Machine-learning estimates, not calculations

We ran ML-predicted r²SCAN+rVV10 on SrO₂(001) (I4/mmm) with a Sr₃Ti₂O₇(001) (I4/mmm) overlayer and found that its work of separation is 0.6 J/m².
When the Ca(001)/TaN-terminated tungsten carbide-type TaN(101̄1) interface is calculated with ML-predicted r²SCAN+rVV10 (remark: this method has passed no lab check, and failed one on pairs that react), the work of separation is 2.6 J/m².
We ran ML-predicted r²SCAN+rVV10 on Pm-3m YMg(100) on Cmc21 Bi2SiO5(100) (remark: this method failed a lab check: work of separation) and found that its work of separation is 4.1 J/m².
When PtS(001) (P4₂/mmc) with a LaSb(100) (Fm3̄m) overlayer is calculated with ML-predicted r²SCAN+rVV10 (remark: this method failed a lab check: work of separation), the work of separation is 0.8 J/m².
We ran ML-predicted r²SCAN+rVV10 on I41md NbP(101) on P63/mmc YSF(0001) (remark: this method failed a lab check: work of separation) and found that its work of separation is 0.9 J/m².
When PtSi(100) (Pnma) with a Ni₂Si(101) (Pnma) overlayer is calculated with ML-predicted r²SCAN+rVV10, the work of separation is 3.3 J/m².
When the Sr(111)/CaCO₃(101̄4) interface is calculated with ML-predicted r²SCAN+rVV10 (remark: this method failed a lab check: a work of adhesion's change between two substrates), the work of separation is 0.6 J/m².
When Si(111) (Fd3̄m) with a Bi₂Te₂Se(0001) (R3̄m) overlayer is calculated with ML-predicted r²SCAN+rVV10, the work of separation is 0.9 J/m².
When Fm-3m Pb(110) on P-6m2 NbN(10-12) is calculated with ML-predicted r²SCAN+rVV10, the work of separation is 2.4 J/m².
When CuI(100) (F4̄3m) with a PdHg(101) (P4/mmm) overlayer is calculated with ML-predicted r²SCAN+rVV10 (remark: this method failed a lab check: work of separation), the work of separation is 0.7 J/m².
When P4/mmm FePt(101) on Pnma Ru2Si(010) is calculated with ML-predicted r²SCAN+rVV10, the work of separation is 3.8 J/m².
We ran ML-predicted r²SCAN+rVV10 on YIr₂(110) (Fd3̄m) with an YPo(100) (Fm3̄m) overlayer and found that its work of separation is 2.6 J/m².
We ran ML-predicted r²SCAN+rVV10 on GaN(111)A (F4̄3m) with a GaSe(0001) (P6̄m2) overlayer and found that its work of separation is 0.6 J/m².
We ran ML-predicted r²SCAN+rVV10 on Fm-3m Ag(100) on P63mc AlN(10-10) (remark: this method failed a lab check: work of separation) and found that its work of separation is 1.5 J/m².
When BaMg₂Bi₂(101̄1) (P3̄m1) with a HfH₂(101) (I4/mmm) overlayer is calculated with ML-predicted r²SCAN+rVV10 (remark: this method failed a lab check: work of separation), the work of separation is 0.9 J/m².
We ran ML-predicted r²SCAN+rVV10 on ZrRu(100) (Pm3̄m) with a ThRh₃(110) (Pm3̄m) overlayer and found that its work of separation is 5.2 J/m².
When MgO(100) (Fm3̄m) with a MgI₂(0001) (P3̄m1) overlayer is calculated with ML-predicted r²SCAN+rVV10, the work of separation is 0.2 J/m².
We ran ML-predicted r²SCAN+rVV10 on Fm-3m TaC(100) on Cmcm CsCuO(100) (remark: this method failed a lab check: work of separation) and found that its work of separation is 1 J/m².
When MnAl(001) (P4/mmm) with a FeAl₆(001) (Cmcm) overlayer is calculated with ML-predicted r²SCAN+rVV10, the work of separation is 3.5 J/m².
We ran ML-predicted r²SCAN+rVV10 on Pnma Co2Si(101) on Fm-3m Co(110) and found that its work of separation is 4.5 J/m².
When P63/mmc Zr(0001) on I4/mmm NbGa3(001) is calculated with ML-predicted r²SCAN+rVV10, the work of separation is 3.8 J/m².
When BaGeO₃(001) (P2₁2₁2₁) with a NiS(101̄1) (R3m) overlayer is calculated with ML-predicted r²SCAN+rVV10 (remark: this method failed a lab check: work of separation), the work of separation is 0.8 J/m².
When the Pd(001)/NaF(110) interface is calculated with ML-predicted r²SCAN+rVV10 (remark: this method failed a lab check: a work of adhesion's change between two substrates), the work of separation is 0.7 J/m².
We ran ML-predicted r²SCAN+rVV10 on F-43m BN(110) on Cmc21 Ge2ON2(010) and found that its work of separation is 1.3 J/m².